Estimates from a network trained on simulations for real and hypothetical materials (not first-principles results):

When the neutral N vacancy in Ca₃MoN₃ (Cmcm, orthorhombic) (N-rich growth conditions) is calculated with ML-r²SCAN, the formation energy is 2.96 eV.
When the neutral Al vacancy in In₃AlS₆ (R3, rhombohedral) (Al-rich growth conditions) is calculated with ML-r2SCAN+rVV10, the formation energy is 6.19 eV.
When the neutral Ti vacancy in NiTi₃S₆ (R3̄, rhombohedral) (Ti-rich growth conditions) is calculated with ML-r²SCAN, the formation energy is 4.78 eV.
We ran ML-r²SCAN on the neutral O vacancy in CuNi₃O₄ (P4₁22, tetragonal) (O-rich growth conditions) and found that its formation energy is 2.96 eV.
When the neutral O vacancy in NaNi₂IrO₆ (P2₁/c, monoclinic) (O-rich growth conditions) is calculated with ML-r²SCAN, the formation energy is 1.81 eV.
When the neutral O vacancy in Rb₂CdP₂O₇ (P2₁/c, monoclinic) (O-rich growth conditions) is calculated with ML-r²SCAN, the formation energy is 4.41 eV.
We ran ML-r²SCAN on the neutral La vacancy in La₃AgTe₆ (P2/m, monoclinic) (La-rich growth conditions) and found that its formation energy is 6.30 eV.
We ran ML-r2SCAN+rVV10 on the neutral O vacancy in Sr₃Sc₄Sb₂O₁₈ (P321, trigonal) (O-rich growth conditions) and found that its formation energy is 0.61 eV.
When the neutral Ge vacancy in Ge₂SbTe₃ (P3̄m1, trigonal) (Ge-rich growth conditions) is calculated with ML-r2SCAN+rVV10, the formation energy is -0.26 eV.
We ran ML-r²SCAN on a neutral O vacancy in Ag2GaAlO4 (Pbcn) (O-rich) and found that its formation energy is 4.12 eV.
We ran ML-r²SCAN on the neutral Mg vacancy in Ba₂Mg₃Ga (R3̄m, rhombohedral) (Mg-rich growth conditions) and found that its formation energy is 0.77 eV.
When a neutral Mn vacancy in Mn5Si (P-3m1) (Mn-rich) is calculated with ML-r²SCAN, the formation energy is 0.96 eV.